Estimates only: a machine-learned model predicted what each named method would give, and no value below is a calculation or measurement. Some random noise has been added.

The value we adopt for the ML-r2SCAN work of separation of the Cu(001)/polar orthorhombic hafnia-type HfO2(110) interface after the addition of 9.6e14 B atoms per square centimetre (remark: not checked against measurements) is 1.2 J/m².
Applied to a single Co interstitial trapped at an empty N lattice site in AlN (P63mc), ML-HSE06 gives the pairing energy (isolated neutral defects minus neutral pair, positive if bound) as 3.58 eV.
System: an extra Ni atom between lattice sites at the buried interface of LaSi2 (ThSi2 type)-covered SiGe(001) (remark: an idealized interface); functional: ML-r2SCAN; interface segregation energy (lowest-energy interface site minus semiconductor bulk site): -1.7 eV.
The best-site segregation energy (interface minus semiconductor interior) for an interstitial Ru atom at the buried interface of Nb2Se-covered Si(001) (remark: an idealized interface), according to ML-r2SCAN, is -0.70 eV.
Entry for a single S interstitial sitting between the ScGe (CrB type) film and the SiGe(001) surface (remark: an idealized interface): ML-r2SCAN interface segregation energy = about -2.0 eV.
ML-HSE06 defect binding energy (pair and separate parts all uncharged, positive means bound) for an extra Au atom between lattice sites and the Zr vacancy in adjacent positions in the monoclinic ZrO2 lattice: 6.17 eV.
Method: ML-HSE06; property: defect-pair binding energy; structure: the first-neighbour pair formed by a single Au interstitial and a single Cr interstitial in Cu2O (remark: all defects neutral); value: 3.01 eV.
At the ML-r2SCAN level, the segregation energy (best interface site versus semiconductor bulk, negative values favour pile-up) for ScGa2 on Si(001) with C at a site normally held by Si at the interface (remark: an idealized interface) is -0.79 eV.
According to ML-r2SCAN, the interface segregation energy (lowest-energy interface site minus semiconductor bulk site) for the Zn_Si substitutional defect at the Ni3Ge (Cu3Au type)/Si(110) interface (remark: an idealized interface) equals about -1.4 eV.
Checked the ML-r2SCAN relaxed interfacial work of separation for the Sb(0001)-on-A-type sesquioxide-type La2O3(0001) interface carrying an amount of B equivalent to 1.43 ML (remark: not checked against measurements) and got 0.48 J/m2.
Density functional theory with ML-HSE06 puts the pairwise binding energy for an extra Fe atom between lattice sites adjacent to Ba at a site normally held by Ge in SiGe, ordered as zinc blende (the real alloy is random) (remark: all defects neutral) at 2.7 eV.
The short answer is that the ML-r2SCAN+rVV10 relaxed interfacial work of separation for a layer of CuAu(101) on a substrate of 4H-type SiC(11-20) with a sheet density of 6.5e14 C atoms per cm² sandwiched between them (remark: this method failed its lab check) is 2.2 J/m².
Next is the CuAu(101)/rock salt-type NaF(001) junction incorporating Cl at a dose of 8.0e14 cm^-2 (remark: this method failed a lab check: a work of adhesion's change between two substrates), where ML-r2SCAN+rVV10 puts the work of separation after relaxation at 0.4 J/m2.
As for Ag at a site normally held by Ge in the first coordination shell of one Zr atom in place of a host Si atom in SiGe (F-43m), the complex binding energy (sum of the two neutral formation energies minus that of the neutral pair) with ML-HSE06 comes out at about 1.2 eV.
Using ML-HSE06, we find that the pair stabilization energy (energy saved by combining two neutral defects into a neutral complex) for a monovacancy and substitutional Mg on the Ge site side by side in Ge is about 2.08 eV.
With ML-r2SCAN+rVV10, the relaxed work of separation (impurity left on the energetically preferred surface) for Al(111) bonded to rock salt-type LiF(001) with 3.5e14 S atoms per square centimetre in between (remark: this method failed a lab check: a work of adhesion's change between two substrates) is 0.2 J/m2.
Note that the ML-HSE06 pair binding energy (neutral charge states, negative if unbound) for an extra Zn atom between lattice sites directly beside P occupying one C site in 4H-SiC is 1.1 eV.
